Estimated by a model fitted to DFT

{"formula": "monoclinic ZrO2", "sg": "P21/c", "case": "Ga on O's site next to N on O's site", "xc": "surrogate DFT-HSE06", "remark": "shallow levels aren't counted", "trap level E_t − E_v (2+/4+) [eV]": 2.24}
{"formula": "α-quartz SiO2", "case": "complex of a Ca dopant on a Si site and a N dopant on an O site", "xc": "ML-predicted DFT-HSE06", "remark": "shallow levels aren't counted", "trap level E_t − E_v (3-/2-) [eV]": 5.73}
{"formula": "polar orthorhombic HfO2", "sg": "Pca21, #29", "case": "complex of a Te dopant on an O site and an Y dopant on a Hf site", "xc": "surrogate DFT-HSE06", "remark": "shallow levels aren't counted", "trap level E_t − E_v (3+/5+) [eV]": 0.97}
{"formula": "wurtzite ZnO", "sg": "P63mc, #186", "case": "complex of a Si dopant on a Zn site and a C interstitial", "xc": "surrogate DFT-HSE06", "remark": "shallow levels aren't counted", "trap level E_t − E_v (3+/4+) [eV]": 0.27}